Estimated by a model fitted to DFT

[ML-predicted r2SCAN+rVV10] PtAl(100)/Rh(111) stack: separation work = 3.7 J m-2
[ML-predicted r2SCAN+rVV10] Cmce Ga(100) on P6/mmm VB2(10-11): separation work = 2 J m-2